# Surrogate-model predictions for possibly hypothetical materials (not first-principles results)

At the ML-r2SCAN level, the ZrH–Ge (110) interface shows an interface energy of -0.32 J/m^2.
According to ML-r2SCAN, the V3Ge–c-BN (110) interface has an interface energy of 3.35 J/m^2.
According to ML-r2SCAN, the V–N-terminated diamond (110) interface has an interface energy of 3.16 J/m^2.
At the ML-r2SCAN level, the Li–AlP (110) interface shows an interface energy of -1.90 J/m^2.
According to ML-r2SCAN, the Au3Cu–AlGaN2 (000-1) interface has an interface energy of 1.71 J/m^2.
According to ML-r2SCAN, the CaGe–InP (110) interface has an interface energy of -0.23 J/m^2.
At the ML-r2SCAN level, the PdCoO2–N-terminated diamond (100) interface shows an interface energy of 1.42 J/m^2.
At the ML-r2SCAN level, the CoGa–Ge (100) interface shows an interface energy of 0.86 J/m^2.